amorphous As26Sn19Te55 was studied in ML-r²SCAN+rVV10 (remark: a learned potential made the glass), where its formation energy equals 0.02 eV atom⁻¹. Within ML-r²SCAN, quasi-harmonic to first order, Ba₂Sr₃In₄ in P3̄m1 is found to have a direction-averaged linear expansion coefficient αL(300 K) computed with the r2SCAN functional of 20.8 ppm/°C.